Estimates for ideal, clean interfaces

{"formula": "Fm-3m Au(111)/Cmc21 MoP2(010) stack", "xc": "surrogate r2SCAN+rVV10", "work of separation [J/m²]": 1.58}
{"formula": "Fm-3m ZrB12(110)/P2/c InNbO4(110) stack", "xc": "surrogate r2SCAN+rVV10", "remark": "this method failed a lab check: work of separation", "work of separation [J/m²]": 2.5}
{"formula": "R-3c Al2O3(01-12)/Pnma BaSi2O5(100) stack", "xc": "surrogate r2SCAN+rVV10", "work of separation [J/m²]": 0.73}
{"formula": "I-42d MgGeAs2(110)/P-3m1 La2O3(0001) stack", "xc": "surrogate r2SCAN+rVV10", "work of separation [J/m²]": 0.76}
{"formula": "Ta(110)/WO2(111) stack", "xc": "surrogate r2SCAN+rVV10", "remark": "this method has passed no lab check, and failed one on pairs that react", "work of separation [J/m²]": 3.42}
{"formula": "Immm Ti3B4(001)/I41md TaAs(001) stack", "xc": "surrogate r2SCAN+rVV10", "work of separation [J/m²]": 3.68}
{"formula": "I-42d AgInS2(101)/P42/mnm TiO2(110) stack", "xc": "surrogate r2SCAN+rVV10", "work of separation [J/m²]": 0.72}
{"formula": "Fm-3m Au(100) on P63/mmc Pt2B(0001)", "xc": "surrogate r2SCAN+rVV10", "work of separation [J/m²]": 3.12}
{"formula": "P4/nmm ZrSiSe(001)/Cmce Ga(100) stack", "xc": "surrogate r2SCAN+rVV10", "work of separation [J/m²]": 0.48}
{"formula": "Fm-3m Co(100)/Pm-3m Ca3SnO(100) stack", "xc": "surrogate r2SCAN+rVV10", "remark": "this method failed a lab check: work of separation", "work of separation [J/m²]": 1.02}
{"formula": "Pm-3m PbTiO3(110)/Fm-3m LiBr(100) stack", "xc": "surrogate r2SCAN+rVV10", "work of separation [J/m²]": 0.65}
{"formula": "Fm-3m YH2(110) on P21/c Pd7Se2(001)", "xc": "surrogate r2SCAN+rVV10", "work of separation [J/m²]": 2.85}